Rough figures, taken from calculations and perturbed at random.

If approximate r²SCAN (Ansatz, on a learned potential's structure, mesh ang: 32) is used for the Mo Σ5(210) GB with interstitial S (site 2) and a vacancy (expanded site), the resulting E_seg per defect is about -3.1 eV.
The approximate r2SCAN E_seg per defect for a (10-15) grain boundary in Ru with S in hole 3 and O for its roomy atom is about -1.37 eV.
System: the Ru Σ7(0001) twist GB with O_i at site 1 and P_Ru at the loose site; functional: approximate r²SCAN (VASP, on a learned potential's structure, coarse mesh); E_seg per defect: -1.5 eV.
The short answer is that the approximate r²SCAN (Ansatz, on a learned potential's structure, mesh ang: 32) E_seg per defect for a Σ5(310) grain boundary in Cu (structure 2) with C at interstitial site 2 is -0.4 eV.
Entry for the S-doped Cu Σ27(115) grain boundary (open substitutional site, 2× cell): approximate r²SCAN (Ansatz, on a learned potential's structure, mesh ang: 15) E_seg per defect = -0.60 eV.
For the O-doped Cu Σ11(113) GB (tight substitutional site, 2× cell), the E_seg per defect at the approximate r²SCAN (VASP, on a learned potential's structure, cutoff ev: 450, mesh ang: 32) level of theory is 0.09 eV.
System: a Σ17(410) boundary in copper whose interstice 1 is occupied by oxygen; functional: approximate r²SCAN (Ansatz, relaxing); E_seg per defect: -1.43 eV.
